Task: estimate the ML-r2SCAN meta-GGA result for CeGe7O16 (space group P1).
Answer: electronic permittivity by r2SCAN 2.9

Task: estimate the ML-r2SCAN meta-GGA result for the Mg2RuGa3(10-12) surface (space group P6_3/mmc).
Answer: surface energy 1.2 J/m2

Task: estimate the ML-r2SCAN meta-GGA result for TiZnFeCo9Ir (space group R-3m).
Answer: energy of formation -0.1 eV/atom

Q: What does ML-r2SCAN meta-GGA give for the LiIn2Ga4(133) surface (space group Fmmm)?
A: The work function is 4.0 eV.